However they are worded, all statements below give machine-learned estimates of the named method's results, not calculations or measurements. Some random noise has been added.

Here the interstitial-to-cluster binding energy for the defect in Si (Fd-3m) made by adding an interstitial Co atom to the vacancy-centred MgV cluster (remark: all defects neutral) is given by ML-HSE06 as about 3.0 eV.
[ML-HSE06] The defect-pair binding energy (all species neutral, positive for attraction) for a single Zr atom replacing W in the first coordination shell of a single C atom replacing S in bulk 2H-WS2 is 0.37 eV.
With the ML-r2SCAN functional, the segregation energy (final minus initial energy as the dopant leaves the semiconductor interior for the best interface site) for P on a host lattice site where K meets Si(001) (remark: an idealized interface) works out to about -1.5 eV.
The entry for the Au interstitial in the first coordination shell of one Na atom in an interstitial position in SiGe, ordered as zinc blende (the real alloy is random) records the ML-HSE06 complex binding energy (sum of the two neutral formation energies minus that of the neutral pair) as 1.1 eV.
If you need the complex binding energy (sum of the two neutral formation energies minus that of the neutral pair) for a single N interstitial paired with Al occupying one La site at nearest-neighbour distance in La2O3, ML-HSE06 gives 0.8 eV.
